Calculated results with some random noise added

Calculations on the (H_{i}–H_{i}) defect complex in MgO (magnesium oxide) with approximate hybrid DFT (HSE06) yield an association energy for E_F at the VBM (energy released on pairing) of -0.44 eV.